# Learned estimates of DFT results for real and hypothetical materials

- Rb2YUO6 (Fm-3m, No. 225): ML-DFT-r2SCAN hole density of states mass 11.3 m_e
- Sr2BiInS5 (Cmc21, No. 36): ML-r2SCAN+rVV10 hole density of states mass 1.36 m_e
- AgMgInSe3 (C2221, No. 20): ML-DFT-r2SCAN hole density of states mass 1.65 m_e
- YZnCl5 (C2/c, No. 15): ML-r2SCAN+rVV10 hole density of states mass 4.5 m_e
- Ba2CoRuO6 (Cm, No. 8): ML-r2SCAN+U hole density of states mass 8.0 m_e
- KBaPdTaO6 (P63mc, No. 186): ML-r2SCAN+rVV10 hole density of states mass 9.1 m_e
- B28H32ClCuN8S4 (I-4, No. 82): ML-r2SCAN+rVV10 hole density of states mass 15.6 m_e
- K4Mn2Al3F19 (P2/c, No. 13): ML-r2SCAN+U hole density of states mass 11.8 m_e
- Ca2Sm3Sb3O14 (R-3m, No. 166): ML-DFT-r2SCAN hole density of states mass 4.0 m_e
- Li8TiO6 (R-3, No. 148): ML-DFT-r2SCAN hole density of states mass 6.2 m_e
- Ac2WN4 (C2/m, No. 12): ML-DFT-r2SCAN hole density of states mass 3.14 m_e
- LaMoO4 (Cmcm, No. 63): ML-r2SCAN+U hole density of states mass 8.2 m_e
- Pb2NiWO6 (C2/m): ML-r2SCAN+U hole density of states mass 2.43 m_e
- KNa2BAsP (C2, No. 5): ML-r2SCAN+rVV10 hole density of states mass 2.01 m_e
- Rb2CeAc2S6 (C2/m, No. 12): ML-r2SCAN+rVV10 hole density of states mass 5.4 m_e
- BaSrBiTaO6 (F-43m, No. 216): ML-DFT-r2SCAN hole density of states mass 0.97 m_e